ML-r²SCAN gives CaGe₃ (#194) a bulk modulus K of 53 GPa.
ML-r2SCAN+rVV10 with HSE06 band edges predicts that the indium nitride (10-10)/BiGaO₃(001) heterojunction has a barrier height for holes going from InN to BiGaO₃ of 0.51 eV.
ML-r2SCAN+U predicts that LaZnRuO6 (P312) has a predicted band gap of 0.20 eV.
ML-r²SCAN gives the hafnium oxide–Ti₃Tl interface, with 4.5 interfacial O atoms per nm² (remark: a learned potential made the glass; this method failed a lab check) an effective work function of 3.71 eV.
ML-r2SCAN+rVV10 with HSE06 band edges predicts that N on Te's site in MgZnTe2 (P-4m2) (remark: further charges may be stable) has a (0/-) CTL above the VBM of 0.17 eV.
ML-r²SCAN gives Pt7Cu on Si(001), with segregated W an interface energy per unit area of -2.22 J/m².
ML-r2SCAN+rVV10 gives C6H8P2O (P-1) a formation energy from the elements of -0.16 eV per atom.
ML-r2SCAN+rVV10 gives amorphous Se₄₁S₃₅Ge₂₄ (remark: a learned potential made the glass) a Young's modulus of 12.5 GPa.
ML-r²SCAN gives Ni₇PdSi₈ (#2) a shear modulus G of 87 GPa.
ML-r2SCAN+rVV10 with HSE06 band edges predicts that a NbIr₃(100) contact to AlInN₂(010) [wurtzite (10-10)] (remark: this method failed a lab check) has an electron barrier height of 0.56 eV.
ML-r²SCAN gives Ti₂CN (#166) a shear modulus G of 208 GPa.
ML-r²SCAN gives Zn₂InAg₂Ge₂ (#166) a free-carrier plasma frequency of 6.15 eV.
ML-r2SCAN+rVV10 with HSE06 band edges predicts that the potassium fluoride (100)/magnesium aluminate (100) heterojunction has a barrier height for holes going from KF to MgAl₂O₄ of -1.72 eV.
ML-r²SCAN gives the (010) surface of BaAlGa (C2/m) a work function φ of 2.92 eV.
ML-r2SCAN+rVV10 gives amorphous B₆₆C₁₇Al₁₁O₆ (2.717 g/cc) (remark: a learned potential made the glass) a Young's modulus of 361 GPa.
ML-r²SCAN gives a neutral Ti vacancy defect in Ti₂N (#227) (titanium chemical potential at its upper limit) a formation enthalpy of 3.61 eV.